formula & symmetry & case & method & remark & defect formation energy at mid-gap [eV] \\
\hline
AlP & F-43m & Co on Al's site, in the growth that favours it most & ML-r2SCAN with HSE06 band edges & further charges may be stable & 1.8 \\
Mg$_2$Cd$_2$TeSe$_3$ & C2, No. 5 & Se-site F (FSe), at the allowed chemical potentials that minimize its formation energy & ML-r2SCAN+rVV10 with HSE06 band edges & further charges may be stable & 1.3 \\
scandium(III) sulfide & P$\bar{1}$, No. 2 & H in an interstitial position (H$_{i}$), at the allowed chemical potentials that minimize its formation energy & ML-r2SCAN with HSE06 band edges & further charges may be stable & 1.0 \\
Cu4SnP10 & R3m & Ta on P's site, in the growth that favours it most & ML-r2SCAN with HSE06 band edges & further charges may be stable & 3.5 \\
AlPS & Pnma, No. 62 & Al-site Ag (AgAl), at the allowed chemical potentials that minimize its formation energy & ML-r2SCAN+rVV10 with HSE06 band edges & further charges may be stable & 1.7 \\
zinc silicon phosphide & Imma, No. 74 & Si vacancy (VSi), at the allowed chemical potentials that minimize its formation energy & ML-r2SCAN with HSE06 band edges & further charges may be stable & 2.2 \\
magnesium orthovanadate & R$\bar{3}$m, No. 166 & Mg-site As (As$_{Mg}$), at the allowed chemical potentials that minimize its formation energy & ML-r2SCAN with HSE06 band edges & further charges may be stable & 1.0 \\
Mn$_2$PdO$_6$ & C2/m, No. 12 & Mn vacancy (VMn), at the allowed chemical potentials that minimize its formation energy & ML-r2SCAN with HSE06 band edges & further charges may be stable & 5.3 \\
arsenic trisulfide & P$\bar{1}$, No. 2 & As-site Se (SeAs), at the allowed chemical potentials that minimize its formation energy & ML-r2SCAN+rVV10 with HSE06 band edges & further charges may be stable & 1.2 \\
Be5CO5 & Cm & O vacancy, in the growth that favours it most & ML-r2SCAN with HSE06 band edges & further charges may be stable & 2.9 \\
PdGeS$_3$ & Pbam, No. 55 & Pd-site vanadium, at the allowed chemical potentials that minimize its formation energy & ML-r2SCAN+rVV10 with HSE06 band edges & further charges may be stable & 1.1 \\
RuMo$_2$Se$_4$ & P$\bar{1}$, No. 2 & H in an interstitial position (H$_{i}$), at the allowed chemical potentials that minimize its formation energy & ML-r2SCAN with HSE06 band edges & further charges may be stable & 1.4 \\